Neural-network predictions (not simulated directly):

- ZnN2 (No. 33): ML-r²SCANh net moment 0.000 μB per atom
- Ag2ZnGeSeS3 (No. 8): ML-r²SCAN+rVV10 net moment 0.000 μB per atom